Estimated by a model fitted to DFT

At the ML-estimated r²SCAN+rVV10 level, a tetragonal TaAs(103)/C15 ScNi2(100) junction shows a W_sep of 2.94 J/m2. According to ML-estimated r²SCAN+rVV10, a B2 TbMg(100)/orthorhombic MoO3(100) junction (remark: this method failed a lab check: work of separation) has a W_sep of 5.35 J/m2. According to ML-estimated r²SCAN+rVV10, a hexagonal WC(10-11)/rhombohedral Zr3O(10-11) junction has a W_sep of 3.77 J/m2. At the ML-estimated r²SCAN+rVV10 level, RuAl(110)/corundum-type Al2O3(0001) (remark: this method failed a lab check: a work of adhesion's change between two substrates) shows a W_sep of 1.39 J/m2. According to ML-estimated r²SCAN+rVV10, a L12 HfIr3(100)/rock-salt TbTe(100) junction has a W_sep of 3.04 J/m2. At the ML-estimated r²SCAN+rVV10 level, F-43m NiMnSb(110) on I4/mmm Bi2O2Se(103) (remark: this method failed a lab check: work of separation) shows a W_sep of 1.33 J/m2. According to ML-estimated r²SCAN+rVV10, Pm-3m CoGa(111) on Pmmn Cu3Al(021) has a W_sep of 3.35 J/m2. According to ML-estimated r²SCAN+rVV10, a cubic Nb3Sn(111)/rhombohedral Y2C(0001) junction has a W_sep of 2.41 J/m2. According to ML-estimated r²SCAN+rVV10, a tetragonal W2B(211)/tetragonal Mo5Si3(110) junction has a W_sep of 4.88 J/m2. According to ML-estimated r²SCAN+rVV10, a C15 ZrW2(100)/rock-salt CdO(100) junction (remark: this method failed a lab check: work of separation) has a W_sep of 3.19 J/m2. At the ML-estimated r²SCAN+rVV10 level, a tetragonal CuAu(101)/half-Heusler TmNiSb(100) junction (remark: this method failed a lab check: work of separation) shows a W_sep of 2.29 J/m2. According to ML-estimated r²SCAN+rVV10, Pm-3n Nb3Te(111) on P-3m1 Sb2Te(0001) has a W_sep of 2.44 J/m2. According to ML-estimated r²SCAN+rVV10, a bcc Cs(110)/fcc Th(100) junction has a W_sep of 0.46 J/m2. According to ML-estimated r²SCAN+rVV10, a cubic BaF2(110)/cubic CsAu(110) junction has a W_sep of 0.66 J/m2. At the ML-estimated r²SCAN+rVV10 level, a cubic Pd3Sn(100)/cubic TmAu(100) junction shows a W_sep of 3.97 J/m2. At the ML-estimated r²SCAN+rVV10 level, an orthorhombic Hf3AlN(021)/trigonal Co2AlSi2(0001) junction shows a W_sep of 3.86 J/m2.